# Learned estimates of DFT results (not simulated directly)

| crystal | symmetry | method | result |
|---|---|---|---|
| NaSc2OsO6 | P21/c | ML-PBEsol+U | ε_inf 5.98 |
| Sr(SCN)2 | C2/c, No. 15 | ML-HSE06 | ε_inf 3.16 |
| MgCd8TeSeS7 | P-1, No. 2 | ML-r2SCAN | ε_inf 5.61 |
| Ga2SiS5 | P-1 | ML-r2SCAN | ε_inf 5.23 |
| Sc4Ti3I2O11 | Pnma | ML-HSE06, on the structure from r2SCAN+rVV10 | ion-clamped dielectric constant from the HSE06 hybrid functional 4.72 |
| InSi3HgPS5 | Pm | ML-HSE06 | ε_inf 6.47 |
| CuGeO3 | Pnma, No. 62 | ML-r2SCAN | ε_inf 4.55 |
| HfPo7O16 | C2/c, No. 15 | ML-r2SCAN | high-frequency dielectric constant ε_∞ (r2SCAN) 6.01 |
| Ca3SbAs2P5 | P2_1, No. 4 | ML-r2SCAN | high-frequency dielectric constant ε_∞ (r2SCAN) 11.2 |
| Ge3Te4Se2S12 | P1, No. 1 | ML-r2SCAN and r2SCAN+rVV10 | ε_inf 7.15 |
| SnGe(PO4)2 | C2/c, No. 15 | ML-r2SCAN | ε_inf 3.27 |
| ZnNbAlO4 | C2/c | ML-r2SCAN+U and HSE06 | ε_inf 4.91 |